Neural-network predictions for possibly hypothetical materials (not first-principles results)

## tetragonal VHo3ON4 in #140
ML-r2SCAN results
distance to the next conduction band: 0.41 eV

## KH2SI in Pmma
ML-r²SCAN+rVV10 results
distance to the next conduction band: 0.34 eV

## monoclinic BiBa2AsO6 in #12
ML-r2SCAN results
distance to the next conduction band: 2.10 eV

## orthorhombic CdLi2GeSe4 in #31
ML-r²SCAN+rVV10 results
distance to the next conduction band: 0.39 eV

## triclinic AlSc2Si3N7 in #2
ML-r2SCAN results
distance to the next conduction band: 0.12 eV

## orthorhombic C3H3F3NNaO3Fe in #62
ML-r²SCAN+rVV10 results
distance to the next conduction band: 0.00 eV

## monoclinic W2GaNa2KS2O15 in #12
ML-r2SCAN results
distance to the next conduction band: 0.04 eV

## monoclinic GaCs3P2 in #14
ML-r²SCAN+rVV10 results
distance to the next conduction band: 0.16 eV

## triclinic C14H10N2O6V in #2
ML-r²SCAN+rVV10 results
distance to the next conduction band: 0.15 eV

## LiAlBr4 in I-4
ML-r²SCAN+rVV10 results
distance to the next conduction band: 1.06 eV

## orthorhombic Lu2CaSrO5 in #63
ML-r2SCAN results
distance to the next conduction band: 0.42 eV

## rhombohedral ZrBi3K3Te8 in #166
ML-r²SCAN+rVV10 results
distance to the next conduction band: 0.05 eV